Surrogate-model predictions

Crystal; Space group; System; Theory; Migration barrier [eV]
θ-aluminium oxide; C2/m, no. 12; As interstitial migration, net charge +5; estimated r2SCAN meta-GGA; 2.42